Approximate values from a learned model for known or invented materials.

At the ML-r²SCAN+rVV10 level, hexagonal C (0001)/monoclinic BiVO₄ (110), coincidence cell 3 (remark: this method failed a lab check) shows a work of separation of 0.29 J/m2.
According to ML-r²SCAN+rVV10, trigonal ZrTe₂ (0001)/rhombohedral RbPrSe₂ (101̄1) (remark: this method failed a lab check) has a work of separation of 0.20 J/m2.
According to ML-r²SCAN+rVV10, cubic YB₁₂ (111)/rhombohedral CuRhO₂ (101̄1) (remark: this method failed a lab check) has a work of separation of 3.64 J/m2.
At the ML-r²SCAN+rVV10 level, hexagonal Mg (0001)/cubic CdSe (110), coincidence cell 2 (remark: this method failed a lab check) shows a work of separation of 0.78 J/m2.